Machine-learning estimates for known or invented materials (not first-principles results):

At the ML-HSE06 level, a nickel substitutional on cadmium (Ni(Cd)) in lithium lead cadmium selenide (Li₂PbCd₁₃Se₁₆) (space group I-42m, No. 121) (remark: further charges may be stable) shows an acceptor level (0/-) above E_v of 1.36 eV.
At the ML-r2SCAN+rVV10 with HSE06 band edges level, a rhodium substitutional on magnesium (Rh(Mg)) in magnesium cadmium mercury selenide (Mg₂CdHgSe₄) (space group I-42m, No. 121) (remark: further charges may be stable) shows an acceptor level (0/-) above E_v of 1.80 eV.
According to ML-r2SCAN with HSE06 band edges, a magnesium substitutional on lutetium (Mg(Lu)) in C-type lutetium disilicate (remark: further charges may be stable) has an acceptor level (0/-) above E_v of 1.65 eV.
At the ML-r2SCAN with HSE06 band edges level, a chlorine substitutional on oxygen (Cl(O)) in BaWTeO₅F₂ (space group P2₁/c, No. 14) (remark: further charges may be stable) shows an acceptor level (0/-) above E_v of 4.20 eV.
At the ML-r2SCAN with HSE06 band edges level, a fluorine substitutional on oxygen (F(O)) in calcium aluminum oxide (Ca₁₁Al₁₄O₃₂) (space group C2, No. 5) (remark: further charges may be stable) shows an acceptor level (0/-) above E_v of 4.91 eV.
According to ML-r2SCAN+rVV10 with HSE06 band edges, a nickel substitutional on phosphorus (Ni(P)) in strontium calcium phosphide (SrCaP₂) (space group P-62m, No. 189) (remark: further charges may be stable) has an acceptor level (0/-) above E_v of 0.72 eV.
According to ML-r2SCAN with HSE06 band edges, interstitial hydrogen (Hᵢ) in barium niobium oxide (Ba₂Nb₂O₇) (space group Cmc2₁, No. 36) (remark: further charges may be stable) has an acceptor level (0/-) above E_v of 3.98 eV.
At the ML-r2SCAN with HSE06 band edges level, a selenium vacancy (Vac(Se)) in cesium sodium vanadium selenide (CsNa₂VSe₄) (space group I-42m, No. 121) (remark: further charges may be stable) shows an acceptor level (0/-) above E_v of 2.06 eV.
According to ML-r2SCAN+rVV10 with HSE06 band edges, a tellurium self-interstitial (Teᵢ) in SbAgTe₂ (space group P-42₁m, No. 113) (remark: further charges may be stable) has an acceptor level (0/-) above E_v of 0.50 eV.
According to ML-HSE06, a tantalum vacancy (V(Ta)) in cesium tantalum tungsten nitride (CsTaWN₄) (space group P-3, No. 147) (remark: further charges may be stable) has an acceptor level (0/-) above E_v of 2.18 eV.
At the ML-r2SCAN with HSE06 band edges level, F on O's site in SnB4O7 (space group Pmn21) (remark: further charges may be stable) shows an acceptor level (0/-) above E_v of 4.42 eV.
According to ML-DD-RSH-CAM, a selenium substitutional on silicon (Se(Si)) in ZnSi₂O₅ (space group C222₁, No. 20) (remark: further charges may be stable) has an acceptor level (0/-) above E_v of 7.02 eV.
According to ML-HSE06, a nitrogen substitutional on oxygen (N(O)) in magnesium zirconium oxide (Mg₃Zr₆O₁₁) (space group P-3m1, No. 164) (remark: further charges may be stable) has an acceptor level (0/-) above E_v of 0.24 eV.
At the ML-r2SCAN with HSE06 band edges level, a carbon substitutional on phosphorus (C(P)) in Ga₄SbP₃ (space group P-43m, No. 215) (remark: further charges may be stable) shows an acceptor level (0/-) above E_v of 0.04 eV.
At the ML-r2SCAN with HSE06 band edges level, a chromium substitutional on platinum (Cr(Pt)) in calcium platinum oxide (Ca₂PtO₄) (space group I4/mmm, No. 139) (remark: further charges may be stable) shows an acceptor level (0/-) above E_v of 1.10 eV.
According to ML-DD-RSH-CAM, an arsenic vacancy (V(As)) in Bi₃AsTe₆ (space group R3m, No. 160) (remark: further charges may be stable) has an acceptor level (0/-) above E_v of 0.02 eV.
According to ML-r2SCAN with HSE06 band edges, a nitrogen-on-tellurium antisite (N(Te)) in Li₈N₂Te (space group I4₁md, No. 109) (remark: further charges may be stable) has an acceptor level (0/-) above E_v of 0.83 eV.
According to ML-r2SCAN+rVV10 with HSE06 band edges, an arsenic substitutional on sulfur (As(S)) in CsScP₂S₆ (space group P2₁, No. 4) (remark: further charges may be stable) has an acceptor level (0/-) above E_v of 1.71 eV.
According to ML-r2SCAN with HSE06 band edges, a nitrogen self-interstitial (Nᵢ) in aluminum scandium nitride (AlSc₇N₈) (space group Cm, No. 8) (remark: further charges may be stable) has an acceptor level (0/-) above E_v of 1.02 eV.
According to ML-r2SCAN with HSE06 band edges, a potassium vacancy (V(K)) in K₂CdSiSe₂S₂ (space group Fmm2, No. 42) (remark: further charges may be stable) has an acceptor level (0/-) above E_v of 0.61 eV.
According to ML-HSE06, a silicon vacancy (V(Si)) in strontium metasilicate (SrSiO₃) (space group P-1, No. 2) (remark: further charges may be stable) has an acceptor level (0/-) above E_v of 2.35 eV.
According to ML-HSE06, an iron substitutional on germanium (Fe(Ge)) in Ag₈GeS₆ (space group Pna2₁, No. 33) (remark: further charges may be stable) has an acceptor level (0/-) above E_v of 0.23 eV.
According to ML-DD-RSH-CAM, a cobalt substitutional on titanium (Co(Ti)) in potassium metatitanate (K₂TiO₃) (space group Cmcm, No. 63) (remark: further charges may be stable) has an acceptor level (0/-) above E_v of 3.25 eV.
According to ML-DD-RSH-CAM, a magnesium substitutional on indium (Mg(In)) in indium aluminum antimonide (InAlSb₂) (space group R3m, No. 160) (remark: further charges may be stable) has an acceptor level (0/-) above E_v of 0.02 eV.